Surrogate-model predictions

ML-predicted HSE06 gives N on O's site next to Te on O's site in monoclinic ZrO2 (P21/c) a binding energy (positive = bound) for Fermi level at the host's own trapped hole's level of -2.85 eV.

ML-HSE06 gives a pair made of a missing O atom and Mo on the In site (v_{O}–Mo_{In}) in c-indium oxide (remark: shallow levels aren't counted) a (+1/+2) thermodynamic transition level below the conduction band edge of 0.44 eV.

estimated HSE06 predicts that a pair made of Li in an interstitial position and Fe in an interstitial position (Li_{i}–Fe_{i}) in m-hafnium oxide has a binding energy (positive = bound) for (Fe_{i}–Li_{i})^+4 from Fe_{i}^+3 + Li_{i}^+1 of -0.48 eV.

ML-HSE06 gives a pair made of W on the Al site and Fe on the Al site (W_{Al}–Fe_{Al}) in theta-alumina (remark: shallow levels aren't counted) a (+1/+2) thermodynamic transition level below the conduction band edge of 3.9 eV.

surrogate HSE06 predicts that a pair made of Zr on the Ga site and Cu on the Ga site (Zr_{Ga}–Cu_{Ga}) in monoclinic gallium oxide (remark: shallow levels aren't counted) has a (-1/0) thermodynamic transition level above the valence band edge of 2.38 eV.

ML-HSE06 gives B on Mg's site next to interstitial Co in MgO (Fm-3m) (remark: shallow levels aren't counted) a (0/+1) thermodynamic transition level above the valence band edge of 4.92 eV.

ML-HSE06 gives a pair made of Si on the O site and Ca on the Ge site (Si_{O}–Ca_{Ge}) in rutile germanium dioxide (P42/mnm) (remark: shallow levels aren't counted) a (0/+2) thermodynamic transition level above the valence band edge of 2.46 eV.

surrogate HSE06 predicts that a pair made of Ti on the La site and Mo on the La site (Ti_{La}–Mo_{La}) in hexagonal lanthanum oxide (remark: shallow levels aren't counted) has a (-3/-2) thermodynamic transition level above the valence band edge of 4.82 eV.

estimated HSE06 gives Sb on Si's site next to interstitial H in 4H-SiC (P63mc) a binding energy (positive = bound) for Fermi energy at the conduction band edge of 0.66 eV.

surrogate HSE06 gives a pair made of N in an interstitial position and Mg on the Hf site (N_{i}–Mg_{Hf}) in HfSiO4 (hafnium silicate) (I41/amd) a binding energy (positive = bound) for Fermi energy at the conduction band edge of -1.55 eV.

ML-predicted HSE06 gives a pair made of a missing As atom and Ge on the Ga site (v_{As}–Ge_{Ga}) in GaAs (gallium arsenide) (remark: shallow levels aren't counted) a (-1/0) thermodynamic transition level above the valence band edge of 1.12 eV.

estimated HSE06 predicts that a pair made of P on the Si site and N on the Si site (P_{Si}–N_{Si}) in zinc-blende Si0.5Ge0.5 (ordered alloy) (remark: shallow levels aren't counted) has a (0/+1) thermodynamic transition level above the valence band edge of 0.35 eV.